## lithium strontium platinum oxide (LiSr$_3$PtO$_6$) (space group R$\bar{3}$c, rhombohedral), (10$\bar{1}$1) surface
ML-r2SCAN results
work function: 3.76 eV

## CoSi$_2$(111)/Sb$_2$Te$_3$ monolayer
ML-r²SCAN+rVV10 results
energy per unit area to separate the interface into unrelaxed slabs: 0.66 J m-2